Estimates for ideal, clean interfaces

NbAs(001)/In(001) was studied in estimated r²SCAN+rVV10, where its ideal work of separation (W_sep) equals 2.76 J/m2.